* tetragonal Nd5AsS4 (space group I4/m), As vacancy hopping, ion charge: 3, path: the easiest: ML-HSE06 on a learned potential's paths migration barrier 2.54 eV
* rhombohedral Ti3Mo2 (space group R-3m): ML-DFT-r2SCAN estimated band gap 0.00 eV
* CsC6O3NH4 (space group P21/c): ML-DFT-r2SCAN electronic permittivity 2.86
* monoclinic In6SnCl8 (space group P21): ML-r2SCAN+rVV10 formation energy -1.02 eV/atom
* non-crystalline aluminum-zirconium-titanium (48 at.% Al, 32 at.% Zr and 20 at.% Ti): ML-DFT-r2SCAN (remark: a learned potential made the glass; the modulus is about 15% above a fully relaxed glass's) Young's modulus 116 GPa
* rock-salt KF(100) on orthorhombic TiSi(110): ML-r2SCAN+rVV10 (remark: this method failed a lab check) work of separation 0.69 J/m²
* CrZn on amorphous HfO2: ML-DFT-r2SCAN (remark: a learned potential made the glass; this method failed a lab check) effective work function 3.78 eV
* triclinic SrCrSbO6 (space group P1): ML-r2SCAN+U estimated band gap 0.81 eV
* AlSb/GaAsSb (Sb fraction 0.25) heterojunction on a (001) GaSb substrate: ML-HSE06 + spin-orbit coupling (remark: this method failed a lab check) electron barrier from the first layer into the second -1.10 eV
* Zn21In2SnTe14S11 (space group P-1): ML-DFT-r2SCAN estimated band gap 0.69 eV
* orthorhombic Sr2YCu4O8 (space group Cmmm): ML-DFT-r2SCAN bulk modulus 132 GPa
* fergusonite GdNbO4(22-1) on tetragonal NiSi3P4(101): ML-r2SCAN+rVV10 (remark: this method failed a lab check) work of separation 1.22 J/m²
* amorphous SiO2/HfO2 with a mixed-oxide dipole layer (50% Mo, 50% La): ML-DFT-r2SCAN (remark: a learned potential made the glass; this method failed a lab check; the HfO2 is largely crystalline) threshold shift -0.439 V
* AlN/InGaN (In fraction 0.0625) heterojunction on a (10−10) Al0.5Ga0.5N substrate: ML-HSE06 + spin-orbit coupling (remark: this method failed a lab check) electron barrier from the first layer into the second -1.36 eV
* cubic Cs4Li2Al2MoF18 (space group Fm-3m): ML-DFT-r2SCAN electronic permittivity by r2SCAN 2.09
* Zr5Si3 (space group P63/mcm), (10-10) surface: ML-r2SCAN+rVV10 surface energy 2.38 J/m2
* SiGe (Ge fraction 0.9375)/SiGe (Ge fraction 0.65625) heterojunction on a (001) Si0.34375Ge0.65625 substrate: ML-HSE06 + spin-orbit coupling (remark: this method failed a lab check) hole barrier from the first layer into the second 0.29 eV
* orthorhombic NaCr2Ga9O11 (space group Cmmm): ML-r2SCAN+rVV10 estimated band gap 0.05 eV
* germanium-selenium-sulfur glass (5 at.% Ge, 16 at.% Se and 79 at.% S): ML-r2SCAN+rVV10 (remark: a learned potential made the glass) Young's modulus 10.6 GPa
* orthorhombic YScNi2Al (space group Imm2): ML-DFT-r2SCAN plasma frequency 3.98 eV
* trigonal KLuMg6S8 (space group P-3m1), S_i defect: ML-DFT-HSE06 (remark: further charges may be stable) transition level above valence band (+1/0) 0.56 eV
* largely disordered SiBa on amorphous SiO2: ML-DFT-r2SCAN (remark: a learned potential made the glass) unrelaxed work of separation 2.17 J/m²
* R-3m KErS2(10-11) on Pnma SrSnO3(010): ML-r2SCAN+rVV10 with HSE06 band edges (remark: 4f levels left out) valence offset (film less substrate) 1.69 eV
* orthorhombic Cu3Sn(001) on rhombohedral Sb2Te3(0001): ML-r2SCAN+rVV10 (remark: this method failed a lab check) work of separation 0.53 J/m²
* β-(Al0.25Ga0.75)2O3/β-Al0.75In0.25GaO3 heterojunction on a (−201) β-AlIn0.5Ga0.5O3 substrate: an ML model of a dielectric-dependent hybrid + spin-orbit coupling (remark: this method failed a lab check) electron barrier from the first layer into the second 0.22 eV
* trigonal ordered HgTe0.25S0.75 (space group P32): ML-r2SCAN+rVV10 mean lattice thermal conductivity with one isotope of each element at 300 K by the Boltzmann equation in r2SCAN 0.37 W/(m K)
* orthorhombic Rh6AgGa5(010) slab (space group Cmmm): ML-RPBE adsorption energy of O by RPBE 1.05 eV
* monolayer α-In2Se3 (octahedral In down) on WSi2(110): ML-r2SCAN+rVV10 with HSE06 band edges (remark: this method failed a lab check) electron barrier -0.48 eV
* rock-salt KI(100) on rhombohedral Bi(01-12): ML-r2SCAN+rVV10 (remark: this method failed a lab check) work of separation 0.29 J/m²
* tetragonal LaAlSi5 (space group P4/mmm): ML-DFT-r2SCAN plasma frequency 5.69 eV
* V4GeC2P (space group P-6m2): ML-DFT-r2SCAN formation energy -0.67 eV/atom
* hexagonal DyPtZr(11-21) slab (space group P-62m): ML-RPBE adsorption energy of H by RPBE -0.87 eV